Surrogate-model predictions

monoclinic ZrO2, indium replacing a zirconium atom beside substitutional germanium on the zirconium sublattice / ML-predicted HSE06 (remark: shallow levels aren't counted) / thermodynamic -1/-3 level above the valence band 3.89 eV
cassiterite (SnO2), C_O-Sb_Sn complex / ML-predicted HSE06 / energy gain upon C_O(-1) + Sb_Sn(+1) → C_O–Sb_Sn(0) 0.91 eV
β-Ga2O3 [C2/m], Cd substituting for Ga immediately neighbouring S occupying one O site / ML-estimated HSE06 (remark: shallow levels aren't counted) / transition level below conduction band (+1/-1) 2.17 eV
monoclinic HfO2, N at a site normally held by O and As at a site normally held by O on neighbouring sites / estimated HSE06 (remark: shallow levels aren't counted) / thermodynamic 0/-2 level above the valence band 3.16 eV
diamond cubic Si [Fd-3m], Fe_i-O_i complex / ML-predicted HSE06 / complex binding energy, Fe_i(+1) + O_i(0) → Fe_i–O_i(+1) 0.44 eV
ZnTe [F-43m], S(i) in charge state 0, zinc-blende / ML-estimated r2SCAN / kinetic barrier to long-range diffusion 0.55 eV
rhombohedral LaAlO3, Ge on La's site next to interstitial Al / ML-HSE06 (remark: shallow levels aren't counted) / position of the +2/0 level above the VBM 4.03 eV
zinc-blende AlAs, extra, interstitial hydrogen atom beside a Zr_Al substitution / surrogate HSE06 / binding energy for all-neutral constituents 2.26 eV
rutile GeO2, one H atom in an interstitial position immediately neighbouring substitutional Li on the Ge site / ML-HSE06 / pair binding energy (Li_Ge(-2) + H_i(+1) → Li_Ge–H_i(-1)) 1.87 eV
3C-SiC, Pt_Si-Sc_Si complex / ML-predicted HSE06 (remark: shallow levels aren't counted) / -1/-2 thermodynamic level below the CBM 0.61 eV
LiTaO3 [R3c], diffusing W interstitials carrying total charge +3, rhombohedral / ML-HSE06 / hopping barrier for long-range diffusion 2.81 eV
α-quartz SiO2, nearest-neighbor pair of a Li interstitial and a C atom occupying a Si site / ML-estimated HSE06 / binding energy (positive if they attract) (between neutral defects) 1.89 eV
2H-MoS2 [P63/mmc], one Sc atom in place of a host Mo atom with Si occupying one S site as its nearest neighbour / ML-estimated HSE06 / binding energy with pair and constituents neutral 0.71 eV
zinc-blende GaSb, Ge on Ga's site next to Li on Ga's site / ML-estimated HSE06 / neutral-state association energy 1.19 eV
romarchite (SnO), Hf at a site normally held by Sn directly beside the Cr_i defect / ML-estimated HSE06 / pair binding energy for a Fermi level at the valence band's top 0.18 eV
C [Fd-3m], nearest-neighbour configuration of interstitial Cr and the H_i defect / ML-estimated HSE06 / charge-conserving binding energy for Cr_i(+1) + H_i(-1) → Cr_i–H_i(0) 3.37 eV
tetragonal SrTiO3 [I4/mcm], one Ga atom in place of a host Ti atom adjacent to Sn occupying one Sr site / ML-predicted HSE06 (remark: shallow levels aren't counted) / thermodynamic +1/-1 level above the valence band 2.67 eV
orthorhombic Si2N2O, nearest-neighbor pair of Hf at a Si site and B replacing a Si atom / surrogate HSE06 / binding energy for all-neutral constituents 0.53 eV
zinc-blende ZnS, first-neighbour pair formed by Cl at a site normally held by S and the Sn_Zn substitutional defect / ML-estimated HSE06 (remark: shallow levels aren't counted) / ε(+3/+1) referenced to the valence band edge 1.14 eV
zinc-blende BAs, Nb on B's site next to interstitial N / ML-predicted HSE06 (remark: shallow levels aren't counted) / ε(0/-1) − E_V 1.6 eV
cubic GaP, N substituting for P paired with interstitial Cu / ML-estimated HSE06 / binding energy of the neutral pair 0.43 eV
cubic Y2O3, Al_Y-B_Y pair / ML-HSE06 (remark: shallow levels aren't counted) / transition level above valence band (0/-2) 5.15 eV
ZrSiO4, C interstitial in the -2 charge state, zircon-type / ML-r2SCAN / hopping barrier for long-range diffusion 1.26 eV
Sc2O3 [Ia-3], interstitial antimony diffusion, bixbyite, charge +3 / ML-predicted r2SCAN / migration barrier 1.87 eV